formula, symmetry, case, functional, remark, result
ordered Ga0.0625Al1.9375O3, #140, -, ML-DFT-r2SCAN, -, shear modulus 154 GPa
ordered Mg0.75Zn0.25Se, #215, "single Mg ↔ Zn site swap, charge: 0", ML-r2SCAN+rVV10, -, energy to exchange two nearby atoms -0.07 eV
amorphous Si0.71Mg0.29O0.82N0.59, -, -, ML-r2SCAN with HSE06's shift, a learned potential made the glass; this method failed a lab check, estimated Tauc gap 5.19 eV
RaHf4N6, #63, -, ML-DFT-r2SCAN, -, hole mass 1.40 m_e
"InP/GaSb0.6875As0.3125 heterojunction, coherently strained to (110)-oriented Ge", -, -, ML-HSE06 + spin-orbit coupling, this method failed a lab check, electron barrier from the first layer into the second 0.14 eV
Ca2Mo3O8(010) surface, #2, from the bulk band edges, ML-r2SCAN+U, -, ionization energy 4.99 eV
"LaScO3/SrHfO3 heterojunction, coherently strained to (001)-oriented NdScO3", -, -, an ML model of a dielectric-dependent hybrid + spin-orbit coupling, this method failed a lab check, hole barrier from the first layer into the second 0.55 eV
Fe2Pt4Zn3Ge, #115, -, ML-DFT-r2SCAN, -, bulk modulus 178 GPa
B4SbP3, #156, -, ML-r2SCAN+rVV10, -, formation energy -0.19 eV/atom
Ca8NbFe3Sb2O20, #65, -, ML-DFT-HSE06, -, electronic permittivity 4.05
Sr2H3I, C2/m, -, ML-r2SCAN+rVV10, -, mean electron effective mass 0.70 m_e
amorphous Al0.5La0.28Si0.22O0.64N0.64, -, -, ML-r2SCAN with HSE06's shift, a learned potential made the glass; this method failed a lab check, estimated Tauc gap 4.13 eV
CaGe3Se4, #6, Se vacancy, ML-DD-RSH-CAM, further charges may be stable, transition level above valence band (0/-1) 0.69 eV
NaYCd4O4(MgO3)2(11-1) surface, #5, -, ML-DFT-r2SCAN, -, ionization energy 4.82 eV
PdPtZnAl, P4mm, -, ML-DFT-r2SCAN, -, shear modulus 49 GPa
Ga7BN8, #8, substitutional Mn on the Ga site, ML-DD-RSH-CAM, further charges may be stable, transition level above valence band (+1/0) 0.95 eV
CuBa2InS4, #121, substitutional Se on the S site, "an ML model of the study of a defect (r2SCAN, against HSE06's band edges)", further charges may be stable, "defect's formation energy in mid-gap, under the growth that favours it 0.26 eV"
Fd-3m HfW2(110) on Fm-3m CaS(100), -, -, ML-r2SCAN+rVV10 with HSE06 band edges, this method failed a lab check, electron barrier 0.46 eV
Rb6La3Pu3U2S16, Cm, -, ML-r2SCAN+rVV10, -, mean electron effective mass 10.8 m_e
"NaSbO3/Ca0.5Ba0.5HfO3 heterojunction, coherently strained to (001)-oriented La0.5Y0.5ScO3", -, -, an ML model of a dielectric-dependent hybrid + spin-orbit coupling, this method failed a lab check, hole barrier from the first layer into the second -0.20 eV
strontium aluminum niobate, #14, substitutional Ti on the Nb site, ML-r2SCAN with HSE06 band edges, further charges may be stable, transition level above valence band (0/-1) 0.90 eV
Cu2ZrF8, #12, -, ML-r2SCAN and HSE06, -, electronic permittivity 2.36
amorphous Ga78Sn13Zn9 oxide, -, -, ML-r2SCAN+rVV10, a learned potential made the glass, density 5.53 g/cm³
BaTiV2O6, #36, -, ML-r2SCAN+U, -, shear modulus 45.3 GPa
Bi2Mo2S5(MoS3)2, P21/c, -, ML-r2SCANh, -, estimated band gap 1.46 eV
Rb2SnS3, C2/m, at 300 K, ML-r2SCAN+rVV10, -, isotopically pure lattice thermal conductivity 0.60 W/(m K)
Be49C17N10, #8, at a temperature of 300 K, ML-DFT-r2SCAN, -, isotopically pure lattice thermal conductivity 28.6 W/(m K)
ordered CdTe0.25Se0.5S0.25(11-20) surface, #160, -, ML-DFT-r2SCAN, -, ionization energy 5.68 eV
amorphous Ge32Si14Te43Se11, -, -, ML-r2SCAN with HSE06's shift, a learned potential made the glass; this method failed a lab check, estimated Tauc gap 0.71 eV
amorphous Ge25Si15Se60 (at.%), -, -, ML-r2SCAN+D3, a learned potential made the glass, formation energy -0.26 eV/atom
AgMg2InSe4, #121, substitutional N on the Se site, ML-DFT-HSE06, further charges may be stable, transition level above valence band (+1/0) 0.13 eV
amorphous Fe63B37, -, -, ML-DFT-r2SCAN, a learned potential made the glass, density 7.01 g/cm³